Predictions of a model fitted to DFT for materials that may not exist (not simulated directly)

Calculations on orthorhombic TaIrZn [Cmcm, No. 63] with ML-r²SCAN yield a plasma frequency of 4.45 eV.
Calculations on amorphous B43Si39Ge18 oxide with ML-r²SCAN with HSE06's shift (remark: a learned potential made the glass; this method failed a lab check) yield an estimated Tauc gap of 6.46 eV.
With ML-r²SCAN with hybrid band edges, we obtain for the Ge–a-Si0.6Ga0.4S1.8 interface (remark: a learned potential made the glass; this method failed a lab check) an electron barrier of 2.27 eV.
Calculations on In–Ge–Se glass (22 at.% In, 11 at.% Ge and 67 at.% Se) with ML-r²SCAN with HSE06's shift (remark: a learned potential made the glass; this method failed a lab check) yield an estimated Tauc gap of 1.49 eV.
Calculations on monoclinic Y6O5F8(11-2) [P21/c, No. 14] (from the bulk band edges) with ML-HSE06 yield an ionization potential of 7.47 eV.
Calculations on tetragonal Na2LiMg7Ta15B6C24 [P4mm, No. 99] with ML-r²SCAN yield a formation energy of -0.41 eV per atom.
Calculations on orthorhombic Ca5Sb2Te2(100) [Cmce, No. 64] with ML-r²SCAN+rVV10 yield an ionization potential of 4.40 eV.
With ML-r²SCAN+rVV10, we obtain for monoclinic CrTa2SeS5 [Cm, No. 8] an estimated band gap of 0.00 eV.
Calculations on tetragonal AgBe2InTe4 [I-42m, No. 121] with ML-HSE06+D3 yield an estimated band gap of 1.78 eV.
With ML-r²SCAN with HSE06 band edges, we obtain for a vanadium-on-titanium substitution in tetragonal PZT 50/50 [P4mm, No. 99] (at the chemical potential limit most favorable to the defect) (remark: further charges may be stable) a formation energy with Fermi level in mid gap of 0.15 eV.
Calculations on orthorhombic BaFe3CuSe6 [Ama2, No. 40] with ML-HSE06 with spin-orbit coupling where it matters, averaged at 300 K, over all directions yield a mean hole mass in HSE06 of 1.88 mₑ.
Calculations on monoclinic Pb5Pt4TiO15 [Cm, No. 8] with ML-r²SCAN yield a bulk modulus of 116 GPa.
Calculations on cubic nickel diantimonide [Pa-3, No. 205] with ML-r²SCAN+rVV10 yield a bulk modulus of 102 GPa.
With an ML model of a learned potential, we obtain for amorphous Sb29Ge18S40Te13 a density of 4.40 g/cm³.
With an ML model of the study of adsorption in HSE06 (starting from r²SCAN's structures), we obtain for orthorhombic SnSi2O6(001) [Pmma, No. 51] an adsorption energy of OH by HSE06 of 2.02 eV.
Calculations on hexagonal ErRu2Al3 [P6/mmm, No. 191] with ML-r²SCAN yield a shear modulus of 70 GPa.